A fitted model's guesses for materials that may not exist (not simulated directly):

ML-DFT-PBEsol gives the lanthanum nickel boride La2NiB10 (space group Pbam) a resistivity ρ at 300 K of 21.3 uOhm cm.
ML-r²SCAN+rVV10 gives the barium arsenide BaAs (space group P-62m) an estimated E_gap of 0.43 eV.
ML-r²SCAN+rVV10 gives C7F7ClN4 (space group P21/c) an effective mass of electrons of 6.1 m_0.
ML-DFT (r2SCAN) predicts that Ta2Nb2TeC3 (space group I4/mmm) has an average linear thermal expansion coefficient at 300 K of 7.3 ppm/K.
ML-r²SCAN with HSE06's shift predicts that glassy La–Sn–O (23 at.% La, 14.1 at.% Sn and 62.8 at.% O) (remark: a learned potential made the glass; this method failed a lab check) has an estimated Tauc gap of 3.98 eV.
ML-hybrid DFT (HSE06) predicts that the sodium indium gallium sulfide Na2InGaS4 (space group I-4) has an estimated E_gap of 3.41 eV.
ML-hybrid DFT (HSE06) predicts that a (001) slab of copper magnesium titanium oxide Cu2MgTiO4 (space group P2/c) (from the bulk band edges) has an E_vac − E_VBM of 5.55 eV.
ML-DFT (r2SCAN) predicts that a Mg3Hf gate electrode on a-HfO2 (remark: a learned potential made the glass; this method failed a lab check) has an eWF of 3.28 eV.
ML-DFT (r2SCAN) predicts that a (021) slab of niobium osmium boride NbOsB (space group Pbam) has a vacuum work function of 4.35 eV.
ML-r²SCAN+U predicts that O24PoW7 (space group P1) has an enthalpy of formation of -2.00 eV/atom.
ML-DD-r²SCANH with spin-orbit coupling gives LaNO5Pb (space group Cm) an estimated E_gap of 4.53 eV.
ML-DFT (r2SCAN) predicts that Nb3Os/CdZnTe2(001) has an interfacial energy σ of 0.99 J/m².